# Output of a DFT surrogate for real and hypothetical materials (not calculations)

When a TaV gate on zirconia is calculated with ML-r2SCAN meta-GGA (remark: a learned potential made the glass), the unrelaxed work of separation is 3.9 J/m2. We ran ML-r2SCAN meta-GGA on a Nb<sub>3</sub>Tl gate on alumina (remark: a learned potential made the glass) and found that its unrelaxed work of separation is 1.0 J/m2. We ran ML-r2SCAN meta-GGA on a LuAu gate on alumina (remark: a learned potential made the glass) and found that its unrelaxed work of separation is 2.7 J/m2. When a crystalline V<sub>3</sub>Cr gate on silica is calculated with ML-r2SCAN meta-GGA (remark: a learned potential made the glass), the unrelaxed work of separation is 2.8 J/m2. When a largely disordered MnMo gate on zirconia is calculated with ML-r2SCAN meta-GGA (remark: a learned potential made the glass), the unrelaxed work of separation is 3.2 J/m2. We ran ML-r2SCAN meta-GGA on an IrSr gate on alumina (remark: a learned potential made the glass) and found that its unrelaxed work of separation is 1.9 J/m2. When a rhenium gate on silica is calculated with ML-r2SCAN meta-GGA (remark: a learned potential made the glass), the unrelaxed work of separation is 1.3 J/m2. When a crystalline MoV gate on zirconia, interfacial oxygen 2 nm⁻² is calculated with ML-r2SCAN meta-GGA (remark: a learned potential made the glass), the unrelaxed work of separation is 3.2 J/m2. When a crystalline TiAlN<sub>2</sub> gate on zirconia is calculated with ML-r2SCAN meta-GGA (remark: a learned potential made the glass), the unrelaxed work of separation is 2.5 J/m2. When a Ti<sub>3</sub>Si gate on alumina is calculated with ML-r2SCAN meta-GGA (remark: a learned potential made the glass), the unrelaxed work of separation is 2.8 J/m2. We ran ML-r2SCAN meta-GGA on a crystalline PdCu gate on hafnium silicate (remark: a learned potential made the glass) and found that its unrelaxed work of separation is 0.6 J/m2. We ran ML-r2SCAN meta-GGA on a crystalline PdW gate on hafnium oxide, interfacial oxygen 2 nm⁻² (remark: a learned potential made the glass) and found that its unrelaxed work of separation is 2.7 J/m2. When crystalline YCaN2 on amorphous HfO2 with 2 O/nm² between them is calculated with ML-r2SCAN meta-GGA (remark: a learned potential made the glass), the unrelaxed work of separation is 3.5 J/m2. We ran ML-r2SCAN meta-GGA on Ir3Ag on amorphous HfSiO4 with 7 O/nm² between them (remark: a learned potential made the glass) and found that its unrelaxed work of separation is 1.3 J/m2. When W3Nb on amorphous HfSiO4 with 2 O/nm² between them is calculated with ML-r2SCAN meta-GGA (remark: a learned potential made the glass), the unrelaxed work of separation is 1.9 J/m2. When a Sn<sub>3</sub>Ir gate on silica is calculated with ML-r2SCAN meta-GGA (remark: a learned potential made the glass), the unrelaxed work of separation is 0.0 J/m2. When a Nb<sub>3</sub>Au gate on hafnium silicate is calculated with ML-r2SCAN meta-GGA (remark: a learned potential made the glass), the unrelaxed work of separation is 1.3 J/m2. When a PtTi gate on hafnium silicate, interfacial oxygen 2 nm⁻² is calculated with ML-r2SCAN meta-GGA (remark: a learned potential made the glass), the unrelaxed work of separation is 2.3 J/m2. We ran ML-r2SCAN meta-GGA on MnTa on amorphous HfO2 (remark: a learned potential made the glass) and found that its unrelaxed work of separation is 3.3 J/m2. When a Zn<sub>3</sub>Zr gate on hafnium oxide is calculated with ML-r2SCAN meta-GGA (remark: a learned potential made the glass), the unrelaxed work of separation is 1.7 J/m2. When a crystalline zirconium gate on alumina is calculated with ML-r2SCAN meta-GGA (remark: a learned potential made the glass), the unrelaxed work of separation is 4.0 J/m2. We ran ML-r2SCAN meta-GGA on MoIr on amorphous ZrO2 (remark: a learned potential made the glass) and found that its unrelaxed work of separation is 3.0 J/m2. When crystalline Ru3Ti on amorphous HfSiO4 with 2 O/nm² between them is calculated with ML-r2SCAN meta-GGA (remark: a learned potential made the glass), the unrelaxed work of separation is 1.9 J/m2. When a LaSr gate on zirconia is calculated with ML-r2SCAN meta-GGA (remark: a learned potential made the glass), the unrelaxed work of separation is 3.4 J/m2.